## La5Si2GeN in P6_3/mcm, #193
ML-r²SCAN results
enthalpy of formation: -0.92 eV/atom

## B3Ga5O12 in Ia-3d, (110) surface
ML-r²SCAN results
surface formation energy: 1.42 J m⁻²

## C6H8N2O6 in C2, #5, (110) slab, from the bulk band edges
ML-HSE06 results
ionization potential: 7.35 eV

## β-Al1.25In0.5Ga0.25O3/β-Al0.75In0.5Ga0.75O3 interface on β-Al1.25Ga0.75O3(001)
an ML model of a dielectric-dependent hybrid+SOC results
remark: this method failed a lab check
valence band offset (β-Al1.25In0.5Ga0.25O3 relative to β-Al0.75In0.5Ga0.75O3): -0.22 eV